Surrogate-model predictions for known or invented materials (not calculations).

We ran ML-r2SCAN+rVV10 on C9H11IN2O3 (P-1) and found that its estimated bandgap volume deformation potential αV is 1.23 eV.
When Ba6Ti2MnCuO15 (I4/m) (at 300 K) is calculated with ML-r2SCAN, the heat capacity at constant volume (Cv) is 2.51 MJ/(m³ K).
When Ru7B3 (P63mc) is calculated with ML-PBEsol, the magnetization M is 0.000 μB per atom.
When KNiI3 (P63/mmc) is calculated with ML-r2SCAN+U+rVV10, the gap to the next-higher conduction band in the same spin channel is 0.00 eV.
When Hf3Ta (Pmmn) is calculated with ML-r2SCAN, the wavelength of the reflectance dip is 547 nm.
We ran ML-r2SCAN on CaLa6YIn2Pd10 (P4mm) and found that its absorptance averaged over the solar spectrum in the opaque limit is 43.9 %.
We ran ML-r2SCAN+U on CoGeTeO6 (P-31c) and found that its maximum atomic magnetic moment μ_max is 2.67 Bohr magnetons.
We ran ML-r2SCAN and r2SCAN+rVV10 on MgSe (magnesium selenide) (P63mc) and found that its lattice contribution to the static dielectric constant is 2.38.
We ran ML-r2SCAN on Ru4NiSi3 (R3) (remark: probably metallic, and in good metals electrons carry most of the heat) and found that its κL,min is 1.36 W m-1 K-1.
We ran ML-r2SCAN on MnCu5Sn2 (P4/mmm) and found that its density of states at the Fermi energy including spin-orbit interaction is 0.274 per eV per atom.
We ran ML-r2SCAN+rVV10 with HSE06 band edges on hexagonal MoS2(0001)/Be2C(111) and found that its Ec(MoS2) - Ec(Be2C) is -1.24 eV.
We ran ML-r2SCAN on MnCuAuAs (Pmn21) and found that its atomic volume is 16.5 Å3/atom.